N2ScSe5 (space group Immm, no. 71) / ML-DFT-r2SCAN / shear modulus 9.7 GPa
Nd2Si4CN6 (space group P21/c) / ML-DFT-r2SCAN / shear modulus 102 GPa